| Compound | Symmetry | System | Functional | Remark | (+/0) donor level below the conduction band [eV] |
|---|---|---|---|---|---|
| Y2(CN2)3 | C2/m | interstitial Cu | ML-r2SCAN with HSE06 band edges | further charges may be stable | 0.71 |
| calcium gallium selenide CaGa4Se7 | Pmn21 | indium at the calcium position | ML-r2SCAN with HSE06 band edges | further charges may be stable | 1.69 |
| K3ZnH5 | I4/mcm | Ho on Zn's site | ML-HSE06 | further charges may be stable; 4f levels left out | 1.50 |
| AgCuCdSiS4 | I-4 | fluorine at the sulfur position | ML-DD-RSH-CAM | further charges may be stable | 0.35 |
| Ga10Cu3Te6As7 | P63mc | Ga on As's site | ML-r2SCAN with HSE06 band edges | further charges may be stable | 0.98 |
| C20H14N2 | P-1 | antisite hydrogen on the nitrogen sublattice | ML-HSE06 | further charges may be stable | 3.44 |
| barium gold tin sulfide BaAu2SnS4 | C2221 | hydrogen interstitial | ML-r2SCAN+rVV10 with HSE06 band edges | further charges may be stable | 0.56 |
| HgCd3S4 | P-43m | Nd on Hg's site | ML-r2SCAN+rVV10 with HSE06 band edges | further charges may be stable; 4f levels left out | 0.01 |
| In3AlN4 | P-43m | Si on Al's site | ML-r2SCAN+rVV10 with HSE06 band edges | further charges may be stable | 0.02 |
| Dy2Si2Se7 | C2/m | vacant silicon site | ML-r2SCAN with HSE06 band edges | further charges may be stable; 4f levels left out | 1.86 |
| Mg3ZnSe4 | P-43m | Al on Mg's site | ML-HSE06 | further charges may be stable | 0.02 |
| MgAs2 | I4122 | O on As's site | ML-HSE06 | further charges may be stable | 1.02 |